* a-SiAlTiOx (Si:Al:Ti = 72:18:10): an ML model of a learned potential ρ_mass 2.3 g/cm^3